Estimates for ideal, clean interfaces

{"formula": "cubic Ta(110)/cubic SrS(100)", "xc": "ML-r2SCAN+rVV10", "remark": "this method failed a lab check: work of separation", "interface separation energy [J/m2]": 1.19}
{"formula": "hexagonal Ho(0001)/hexagonal Ti₃Al(0001)", "xc": "ML-r2SCAN+rVV10", "interface separation energy [J/m2]": 2.94}
{"formula": "I41/amd Mo2N(001) on Pm-3m LuMg(100)", "xc": "ML-r2SCAN+rVV10", "interface separation energy [J/m2]": 2.88}
{"formula": "Cd(0001) deposited on SrO(110)", "xc": "ML-r2SCAN+rVV10", "remark": "this method failed a lab check: a work of adhesion's change between two substrates", "work of interfacial separation per unit area [J/m2]": 1.07}
{"formula": "tetragonal Mo₂N(100)/orthorhombic CrB(111)", "xc": "ML-r2SCAN+rVV10", "interface separation energy [J/m2]": 3.85}
{"formula": "cubic SrPd₂(111)/rhombohedral Ba₃P₂O₈(0001)", "xc": "ML-r2SCAN+rVV10", "remark": "this method failed a lab check: work of separation", "interface separation energy [J/m2]": 1.25}
{"formula": "orthorhombic ZrGe₂(021)/cubic KMgH₃(110)", "xc": "ML-r2SCAN+rVV10", "remark": "this method failed a lab check: work of separation", "interface separation energy [J/m2]": 0.96}
{"formula": "SiO₂(100) (P4₁2₁2)/hexagonal MoS₂(0001)", "xc": "ML-r2SCAN+rVV10", "interface separation energy [J/m2]": 0.67}